Surrogate-model predictions

We ran ML-estimated HSE06 on a B atom occupying a Si lattice site next to a N interstitial in 4H-silicon carbide (P63mc) and found that its E_bind (> 0 is attractive) for (B_Si–N_i)^{+1} formed from B_Si^{0} + N_i^{+1} is 2.83 eV. We ran ML-predicted HSE06 on an In atom occupying a Mo lattice site next to a Co interstitial in molybdenite (molybdenum disulphide) (P63/mmc) and found that its E_bind (> 0 is attractive) for (In_Mo–Co_i)^{-1} formed from In_Mo^{-2} + Co_i^{+1} is 0.95 eV. We ran estimated HSE06 on a Na atom occupying an Al lattice site next to a Sc atom occupying an Al lattice site in 2H-aluminum nitride and found that its E_bind (> 0 is attractive) for (Na_Al–Sc_Al)^{+1} formed from Na_Al^{+1} + Sc_Al^{0} is 0.05 eV. When an Al atom occupying a B lattice site next to an In atom occupying a B lattice site in hexagonal boron nitride is calculated with estimated HSE06, the E_bind (> 0 is attractive) for p-type limit, E_F = E_v is 0.49 eV.